Surrogate-model predictions

We ran ML-predicted HSE06 on Ta on Al's site next to interstitial Be in θ-Al2O3 (space group C2/m) and found that its binding energy Eb (energy released on pairing) for (Ta_Al–Beᵢ)⁺² formed from Ta_Al⁰ + Beᵢ⁺² is 0.62 eV. When In-site Cd next to In-site Sr (CdIn–SrIn) in bixbyite In₂O₃ is calculated with ML-HSE06, the binding energy Eb (energy released on pairing) for Fermi level at the conduction band minimum is -0.36 eV.